Estimates for ideal, clean interfaces

According to ML-predicted r²SCAN+rVV10, the tetragonal MnAl(001)/orthorhombic Si$_2$N$_2$O(100) interface (remark: this method failed a lab check: work of separation) has a work of separation W$_{sep}$ of 2.71 J m-2.
According to ML-predicted r²SCAN+rVV10, P21/c MoO2(100) on Pm-3m PrB6(111) has a work of separation W$_{sep}$ of 1.85 J m-2.
At the ML-predicted r²SCAN+rVV10 level, Pnma MoGe2(001) on Cc Cu2GeSe3(010) (remark: this method failed a lab check: work of separation) shows a work of separation W$_{sep}$ of 1.94 J m-2.
According to ML-predicted r²SCAN+rVV10, Pnma LaScO3(100) on Pnma YScO3(100) has a work of separation W$_{sep}$ of 3.12 J m-2.
According to ML-predicted r²SCAN+rVV10, the Rh(111)–TaB(111) interface (remark: this method has passed no lab check, and failed one on pairs that react) has a work of separation W$_{sep}$ of 5.3 J m-2.
At the ML-predicted r²SCAN+rVV10 level, the tetragonal SnO$_2$(110)/rhombohedral Y$_6$WO$_{12}$(01$\bar{1}$2) interface shows a work of separation W$_{sep}$ of 1.42 J m-2.
According to ML-predicted r²SCAN+rVV10, the trigonal TiSe$_2$(0001)/rhombohedral RbSmS$_2$(0001) interface (remark: this method failed a lab check: work of separation) has a work of separation W$_{sep}$ of 0.3 J m-2.
According to ML-predicted r²SCAN+rVV10, the rhombohedral AgScO$_2$(01$\bar{1}$2)/cubic NaCl(100) interface has a work of separation W$_{sep}$ of 0.45 J m-2.
According to ML-predicted r²SCAN+rVV10, the tetragonal AgInS$_2$(101)/rhombohedral RbYS$_2$(0001) interface has a work of separation W$_{sep}$ of 0.31 J m-2.
At the ML-predicted r²SCAN+rVV10 level, the cubic PtIn$_2$(111)/rhombohedral GaGeTe(0001) interface (remark: this method failed a lab check: work of separation) shows a work of separation W$_{sep}$ of 0.39 J m-2.
According to ML-predicted r²SCAN+rVV10, the cubic PdGa(111)/hexagonal AuSn(0001) interface has a work of separation W$_{sep}$ of 2.44 J m-2.
According to ML-predicted r²SCAN+rVV10, the orthorhombic Sb$_2$S$_3$(101)/orthorhombic MoO$_3$(100) interface has a work of separation W$_{sep}$ of 0.16 J m-2.
According to ML-predicted r²SCAN+rVV10, the trigonal Ta$_2$N(11$\bar{2}$$\bar{1}$)/orthorhombic PbO(100) interface (remark: this method failed a lab check: work of separation) has a work of separation W$_{sep}$ of 0.83 J m-2.
According to ML-predicted r²SCAN+rVV10, Ni(111) on Ta-ended Ta2N(10−11) (ε-Fe2N structure) (remark: this method has passed no lab check, and failed one on pairs that react) has a work of separation W$_{sep}$ of 4.74 J m-2.
According to ML-predicted r²SCAN+rVV10, the cubic Na(110)/tetragonal CuAu(110) interface has a work of separation W$_{sep}$ of 1.57 J m-2.
According to ML-predicted r²SCAN+rVV10, Pm-3m YbIn(110) on Fm-3m CaS(100) (remark: this method failed a lab check: work of separation) has a work of separation W$_{sep}$ of 0.73 J m-2.